Machine-learned estimates follow: all values approximate what the named method would give, and none is a calculation or measurement. Some random noise has been added.

The estimated r2SCAN+rVV10 functional places the work of adhesion (energy per area to part the interface into relaxed surfaces, leaving the impurity where the energy is lower) for the Ba(110)/Y-ended aluminium diboride-type YB2(11-21) interface with H at a coverage of 0.93 ML (remark: this method has passed no lab check, and failed one on pairs that react) at 1.5 J/m².
The estimated HSE06 binding energy (energy released when two neutral defects form a neutral pair) for a defect pair in bixbyite Sc2O3 with an interstitial F atom next to substitutional Al on the Sc site is about 0.5 eV.
Entry for Ti at an interstitial site at the Si(001) face beneath a layer of amorphous SnO2 (remark: an idealized interface; a learned potential made the glass): estimated r2SCAN segregation energy (best interface site versus semiconductor bulk, negative values favour pile-up) = -2.8 eV.
The entry for the B interstitial at the EuSi2/Si(110) interface (remark: an idealized interface) records the estimated r2SCAN interfacial segregation energy (energy at the preferred interface site, taking the semiconductor interior as zero) as -3.8 eV.
Evaluating the relaxed interfacial work of separation for Ag(001) in contact with MgF2(100) (rutile structure) across an interface containing a sheet density of 6.0e14 Cl atoms per cm² (remark: this method failed a lab check: a work of adhesion's change between two substrates) with estimated r2SCAN+rVV10 gives 0.41 J/m2.
In the estimated r2SCAN description of an interface between PdSn3 (relaxed from COD 1536193) and Si(110) containing substitutional Mg on the Si site (remark: an idealized interface), the segregation energy per dopant atom is -3.01 eV.
The estimated r2SCAN functional places the work of separation for an interface holding 7.9e14 atoms/cm² of Zr between Ru(0001) and BaO-ended cubic perovskite-type BaSnO3(001) (remark: not checked against measurements) at about 1.9 J/m2.
If you need the attachment energy (one extra neutral interstitial joining a neutral cluster, positive if bound) for Si containing interstitial Pt attached to a vacancy whose nearest neighbours include four Te, estimated HSE06 gives 0.7 eV.
The estimated r2SCAN interfacial segregation energy (energy at the preferred interface site, taking the semiconductor interior as zero) for the YSe/Si(001) interface with an interstitial Nb atom (remark: an idealized interface) is about -0.2 eV.
The estimated r2SCAN data give the work of separation (relaxed, with the impurity staying on whichever surface gives the lower energy) for a layer of In(101) on a substrate of fluorite-type CoSi2(110) with 0.70 ML of F sandwiched between them (remark: not checked against measurements) as 0.5 J/m2.
Question: For a single B atom replacing Si as a nearest neighbour of an extra Ta atom between lattice sites in silicon, what is the pairing energy (isolated neutral defects minus neutral pair, positive if bound) in estimated HSE06? Answer: about 1.6 eV.
